Estimated by a model fitted to DFT

1. ScVO4(100) (I4_1/amd)/CdS(10-10) (P6_3mc): ML-estimated r2SCAN+rVV10 interfacial work of separation 0.35 J/m2
2. I4/mcm Hf2Si(211) on Fd-3m Ge(100): ML-estimated r2SCAN+rVV10 (remark: this method failed a lab check: work of separation) interfacial work of separation 2.44 J/m2
3. IrSi(010) (Pnma)/RbSmO2(0001) (R-3m): ML-estimated r2SCAN+rVV10 (remark: this method failed a lab check: work of separation) interfacial work of separation 0.53 J/m2
4. Na(100) (Im-3m)/Ca2Ge(100) (Pnma): ML-estimated r2SCAN+rVV10 (remark: this method failed a lab check: work of separation) interfacial work of separation 0.61 J/m2
5. Nb2Se(001) (C2/m)/Al(110) (Fm-3m): ML-estimated r2SCAN+rVV10 interfacial work of separation 1.08 J/m2
6. Pt(110) (Fm-3m)/ScPd3(100) (Pm-3m): ML-estimated r2SCAN+rVV10 interfacial work of separation 4.44 J/m2
7. Fm-3m Co2FeAl(111) on P21/m NbSe3(10-1): ML-estimated r2SCAN+rVV10 interfacial work of separation 1.79 J/m2
8. Pm-3m RuAl(110) on I4/m Nb4N5(100): ML-estimated r2SCAN+rVV10 interfacial work of separation 2.95 J/m2
9. Fe(110) (Im-3m)/FeAl6(001) (Cmcm): ML-estimated r2SCAN+rVV10 interfacial work of separation 4.08 J/m2
10. CaZrO3(100) (Pnma)/MnSe(100) (Fm-3m): ML-estimated r2SCAN+rVV10 interfacial work of separation 1.15 J/m2
11. Pm-3m KZnF3(100) on P42/m PdS(001): ML-estimated r2SCAN+rVV10 interfacial work of separation 0.7 J/m2
12. Sb2S3(100) (Pnma)/CaHCl(001) (P4/nmm): ML-estimated r2SCAN+rVV10 interfacial work of separation 0.23 J/m2